Crystal; Space group; Functional; Modulus of elasticity [GPa]
NbSc8Ga15O32; P1; ML-r2SCAN meta-GGA; 140